Q: What does ML-r2SCAN meta-GGA give for GaCsTeS (space group Cc) (at 300 K)?
A: The isotopically pure lattice thermal conductivity is 0.6 W/(m K).

Task: estimate the ML-r2SCAN+U result for Mg6FeMnO8 (space group P31c) (at 300 K).
Answer: isotopically pure lattice thermal conductivity 17 W/(m K)